| Crystal | Space group | Case | Method | Migration energy ΔEm [eV] |
|---|---|---|---|---|
| Ba2Co2OSe2F2 | No. 139 | Ba vacancy (Va(Ba)) diffusion, ion charge: 2, path: the easiest | ML-r²SCAN on a learned potential's paths | 1.77 |